BaMgTe$_{2}$W$_{3}$S$_{12}$ in P$\bar{1}$, No. 2 was studied in ML-r²SCAN, where its isotopically pure average lattice thermal conductivity at 300 K (r2SCAN, BTE) equals 1.3 W/(m K).
Pr$_{2}$Zr$_{2}$O$_{5}$Te$_{2}$ in I4/mmm, No. 139 (calculated at 300 K) was studied in ML-r²SCAN, where its phonon thermal conductivity of the isotopically pure crystal equals 6 W/(m K).
Rb$_{3}$Ca$_{2}$PaS$_{6}$ in C2/m, No. 12 was studied in ML-r2SCAN+rVV10, where its isotopically pure average lattice thermal conductivity at 300 K (r2SCAN, BTE) equals 2.8 W/(m K).
Within ML-r²SCAN, Zn$_{5}$In$_{2}$S$_{8}$ in I$\bar{4}$m2, No. 119 (temperature: 300) is found to have an isotopically pure average lattice thermal conductivity at 300 K (r2SCAN, BTE) of 10 W/(m K).